A fitted model's guesses for known or invented materials.

With ML-r²SCAN, we obtain for a neutral Ca vacancy in Ca2Y2O5 (space group Cmcm) (Ca-rich) a formation energy of 8.66 eV. Calculations on the Ta-Zn-Mo-Rh compound Ta10Zn9Mo8Rh6 (space group Pmmm, #47) with ML-r²SCAN yield a plasma frequency of 2.80 eV. With an ML model of the study of adsorption in HSE06 (starting from r²SCAN's structures), we obtain for the (102) surface of AsFeAu2 (space group P4/mmm) an adsorption energy of H by HSE06 of -0.09 eV. With ML-r²SCAN+rVV10, we obtain for AmSb15Br48(20-1) surface (space group Cm, #8) a surface energy of 0.15 J/m2.